Learned estimates of DFT results for real and hypothetical materials:

Q: What does ML-r2SCAN meta-GGA give for the (010) orthorhombic Eu4MgC3P2 surface (Pnma, no. 62)?
A: The nitrogen adsorption energy calculated with the r²SCAN functional is 0.14 eV.

Task: estimate the ML-BEEF-vdW, on RPBE's structures result for the (100) cubic NiMg surface (Fd-3m, no. 227).
Answer: energy of adsorption Ead of hydrogen at the BEEF-vdW level -0.47 eV

Q: What does ML-r2SCAN meta-GGA give for the (301) surface of UNi2Si2 (I4/mmm)?
A: The E_ads of OOH (r2SCAN) is 1.97 eV.

Task: estimate the ML-r2SCAN meta-GGA result for the (100) orthorhombic Si2Sb surface (Pnma, no. 62).
Answer: hydrogen adsorption energy calculated with the r²SCAN functional -0.05 eV